# Estimates from a network trained on simulations (not calculations)

ML-r²SCAN predicts that amorphous Si46Mg35Sc19 oxide (remark: a learned potential made the glass) has a predicted energy gap including band tails of 4.3 eV.
ML-r²SCAN with HSE06's shift gives a-ZrO2–BaO (93 mol% ZrO2, 7 mol% BaO) (remark: a learned potential made the glass; this method failed a lab check) a predicted Tauc gap of 5.1 eV.
ML-r²SCAN predicts that SbCuYSe3 in Pnnm, No. 58 has a low-frequency dielectric constant of 33.
ML-r²SCAN+rVV10 with HSE06 band edges gives tetragonal Ag2BaGeS4 (001) on top of tetragonal SrTiN2 (001) a band offset VBM(film) − VBM(substrate) of -0.9 eV.